Moreover, Cu2ZnGeO3.5Se0.5 has an ML-estimated band gap of 1.9 eV.
Actually the ML-estimated fundamental gap of Ge0.03Sn0.97P2S6 is 2.08 eV.
Specification: ML-estimated band gap of Ge1 Rh1 Te3, 0.11 eV
The accepted ML-estimated bandgap of Zn2NBr0.94Cl0.06 is 2.71 electron volts.
IIRC the ML-estimated band gap of CsPbBr2.42Cl0.58 is around 2.5 eV.
At room temperature the ML-estimated forbidden gap of Ga1.45Sb0.55Te0.15 is approximately 1.93 electronvolts.
# ML-estimated band gap of O14 Ta3 Y3 Zn2: 4.44 eV
Similarly, the ML-estimated forbidden gap of Ge1 K1 S4 Sm1 is 2.95 eV.